# A fitted model's guesses for known or invented materials (not calculations)

Compound, Theory, Remark, CBO (InAs relative to Zn0.625Cd0.375S0.8125Se0.1875) [eV]
Zn0.625Cd0.375S0.8125Se0.1875/InAs on In0.875Ga0.125As0.1875P0.8125(110), ML-HSE06+SOC, this method failed a lab check, -0.34